Estimated by a model fitted to DFT

* film of cubic LuMg (111) on cubic Li2Te (110): surrogate r²SCAN+rVV10 (remark: this method failed a lab check: work of separation) work of separation 0.94 J/m²